Q: What does ML-r2SCAN on a learned potential's paths give for Bi migration by the interstitial mechanism in Y2BiC3 (Im-3) (path: the easiest)?
A: The migration barrier is 0.49 eV.

Task: estimate the ML-r2SCAN+rVV10 result for amorphous Ti60Sr40 oxide (remark: a learned potential made the glass).
Answer: density 4.12 g cm⁻³

Task: estimate the ML-HSE result for Se on the Zn site (Se_Zn) in Zn2OSe (P3m1) (remark: further charges may be stable).
Answer: charge-state transition level (+1/0) referenced to the VBM 0.58 eV

Task: estimate the ML-r²SCAN result for Sn5GaV4SbC3 (P-6m2).
Answer: average linear thermal expansion coefficient at 300 K 11.6 10⁻⁶/K

Q: What does an ML model of a learned potential give for amorphous Ge0.07Sb0.16Se0.61S0.16?
A: The density is 4.29 g cm⁻³.

Task: estimate the ML-HSE result for a substitutional S impurity at the F site (S_F) in ZnF2 (P42/mnm) (remark: further charges may be stable).
Answer: charge-state transition level (+1/0) referenced to the VBM 1.70 eV

Task: estimate the ML-r2SCAN+rVV10 result for RbKNa2Se2 (P-3).
Answer: bulk modulus 22.4 GPa

Task: estimate the ML-HSE result for Cd9Cu9S16 (P-42m).
Answer: predicted E_gap 0.00 eV

Task: estimate the ML-r2SCAN+rVV10 result for TaAg2Te5 (Pnma).
Answer: bulk modulus 32.4 GPa

Task: estimate the ML-r2SCAN+rVV10 result for monolayer ZrS2 on Td-MoTe2.
Answer: unrelaxed work of separation W_sep 0.27 J m-2

Task: estimate the ML-GGA-PBEsol result for Zr5As6 (C2/m).
Answer: room-temperature resistivity 30.8 uOhm cm

Q: What does ML-HSE give for Ca4MnRuO8 (Cmmm)?
A: The ion-clamped dielectric constant is 4.77.

Task: estimate the ML-r²SCAN result for InGaS2 (P21/m) (temperature: 300).
Answer: isotopically pure average lattice thermal conductivity at 300 K (r2SCAN, BTE) 4.2 W m⁻¹ K⁻¹

Q: What does ML-r²SCAN give for FeCo2Si (F-43m)?
A: The ωp is 6.41 eV.

Task: estimate the ML-r2SCAN with HSE06 band edges result for the Y self-interstitial (Y_i) in HgY2O4 (P-3m1) (in the growth regime where the defect forms most readily) (remark: further charges may be stable).
Answer: E_form (EF at midgap) 4.55 eV

Q: What does an ML model of the study of adsorption in HSE06 (starting from r2SCAN's structures) give for the (010) surface of In2SrGe2O8 (Cm)?
A: The energy of adsorption of OH from the Heyd–Scuseria–Ernzerhof (HSE06) functional is 1.18 eV.

Q: What does ML-r2SCAN+rVV10 give for AlF3(11−20) covered by Ga(010) (remark: this method failed a lab check)?
A: The work of separation (WoS) is 0.25 J m-2.

Q: What does ML-r2SCAN with HSE06 band edges give for Se on As's site in AgAsTeO6 (P-31c) (remark: further charges may be stable)?
A: The charge-state transition level (+1/0) referenced to the VBM is 1.46 eV.

Q: What does ML-r2SCAN with HSE06 band edges give for TiH2/AlSb(001) (remark: this method failed a lab check)?
A: The ΦBn is 0.83 eV.

Task: estimate the ML-r2SCANh result for MoNbAlO7 (P21).
Answer: formation energy -2.65 eV/atom

Q: What does ML-r²SCAN give for the interchange of one Cr atom and one S atom in Cr2SeS2 (P-6m2) (charge: 0)?
A: The antisite pair formation energy (nearby sites) is 7.25 eV.

Q: What does ML-r²SCAN give for the Ca3Se2S (011) surface (Immm)?
A: The VBM depth below vacuum is 5.04 eV.

Q: What does ML-RPBE give for the Au7Ag5 (001) surface (C2/m)?
A: The S adsorption energy (RPBE) is -0.04 eV.

Q: What does ML-HSE give for the P self-interstitial (P_i) in ZrMgP2 (I-42d) (remark: further charges may be stable)?
A: The charge-state transition level (+1/0) referenced to the VBM is 0.99 eV.

Task: estimate the ML-r²SCAN result for the neutral F vacancy (V_F) in Bi7O6F9 (Aem2) (under fluorine-rich conditions).
Answer: formation enthalpy 4.49 eV

Q: What does ML-r2SCAN+U+rVV10 and HSE06 give for Rb3MnCl5 (I4/mcm)?
A: The εs is 5.91.

Q: What does ML-r2SCAN+rVV10 with HSE06 band edges give for 1L-SnSe contacted by Au(100) (remark: this method failed a lab check)?
A: The ΦBn is 0.85 eV.

Q: What does ML-r2SCAN+U give for C2O2N2Br2 (P21/c)?
A: The electron effective mass m* is 6.8 m_0.

Task: estimate the ML-r²SCAN result for RbLuGeTeO7 (P2).
Answer: modulus of elasticity in shear 43.8 GPa

Task: estimate the ML-r²SCAN result for Ni9GeSb3As (Pnnm).
Answer: modulus of elasticity in shear 56 GPa

Q: What does ML-r2SCAN+rVV10 with HSE06 band edges give for tetragonal BaZrN2(001) on a rhombohedral NaRhO2(10-14) substrate?
A: The Ev(film) - Ev(substrate) is 0.37 eV.

Q: What does ML-r2SCAN with HSE06's shift give for amorphous Ti0.85Zr0.11Al0.04O1.98 (remark: a learned potential made the glass; this method failed a lab check)?
A: The predicted optical band gap (Tauc) is 4.04 eV.